These calculated values have been blurred a little, so none is exact.

As for the AlAsP (P content 25%)/GaAsP (P content 37.5%) heterojunction grown on GaAs(001), the conduction band discontinuity ΔE_c (positive if higher in GaAs0.625P0.375) with approximate HSE06 with spin–orbit coupling comes out at about 0.38 eV.
The unrelaxed work of separation W_sep that approximate r²SCAN+rVV10 assigns to the single-layer WSi2N4/VSe2 interface is about 0.56 J/m2.
The short answer is that the approximate r²SCAN vacancy–solute binding energy (positive values indicate attraction) for Ta migration by the vacancy mechanism in Rh (Fm-3m, fcc, on Rh's site, paired with a vacancy of Rh) is about -0.03 eV.
Turning to SrZrO3/BaTiO3 on BaTiO3(001) (remark: this method failed a lab check: barrier for electrons), the approximate dielectric-dependent hybrid with spin–orbit coupling conduction band discontinuity ΔE_c (positive if higher in BaTiO3) amounts to about -1.89 eV.
If you need the ΔE_m for 3D migration for migration of the Mn_Ag–V_Ag pair in Ag, approximate r²SCAN gives 0.78 eV.
For reference, the approximate r²SCAN+rVV10 with HSE06 band edges electron injection barrier for an Y2C(0001)/t-HfO2(101) stack (remark: this method failed a lab check: a barrier's change between two metals on one substrate) is 0.5 eV.
The approximate HSE functional places the ΔE_m for 3D migration for N migration by the interstitial mechanism in Cu2O (Pn-3m, cuprite, charge -1) (remark: At the lowest form the closed shell isn't the lowest electronic state; In HSE06 the form with 2 unpaired electrons is 0.26 eV lower, and its own barrier is 1.32 eV) at 1.34 eV.
The predicted electron injection barrier shift for Sb for Si in plane 5 (site 2, with 3 Ge and 1 Si as neighbours) at a contact of amorphous Ni0.50(Si,Ge)0.50 on Si0.5Ge0.5, sample 4, using approximate HSE06 with spin–orbit coupling, is about -1.0 eV.
The table lists the approximate r²SCAN+rVV10 with HSE06 band edges valence band discontinuity ΔE_v (positive if higher in CrBr3) for CrBr3(0001)/WS2(0001) as -1.85 eV.
The E(solute at interface) − E(solute in bulk Si0.5Ge0.5) that approximate HSE assigns to substitutional C on Ge or Si sites at the Si0.5Ge0.5/Ge(001) interface (incorporated dose: 1.55x10^14 at/cm2) (remark: the alloy is an ordered stand-in) is about -0.04 eV.
The approximate r²SCAN metastable acceptor ionization energy (0/1-) for a calcium–copper defect pair (Ca_Al–Cu_i) in α-Al2O3 (R-3c) is about 6.3 eV.
In the case of a ZnPS3/GaS van der Waals heterostructure (remark: this method failed a lab check: barrier for holes), the valence band discontinuity ΔE_v (positive if higher in GaS) from approximate r²SCAN+rVV10 with HSE06 band edges is -0.01 eV.
Within approximate HSE, the segregation energy from bulk Si for Be incorporated on Ge or Si sites at the boundary between the Si0.5Ge0.5 layer and the underlying Si(110) (incorporated dose: 1.19x10^14 at/cm2) (remark: the alloy is an ordered stand-in) comes to -0.6 eV.
Approximate r²SCAN with HSE06 band edges predicts the electron injection barrier for a film of ZrSi2 on Si(110), with P segregated at the interface (remark: this method failed its lab check) to be about 0.27 eV.
Note that the approximate PBE0 acceptor ionization energy (0/1-) for a boron–oxygen defect pair (BAl–ON) in AlN is about 5.35 eV.
Approximate HSE06 with spin–orbit coupling electron injection barrier shift for S_Si at the a-Ti0.50Si0.50/Si contact (plane 2, site 1, 4 Si neighbours, sample 23): -0.5 eV.
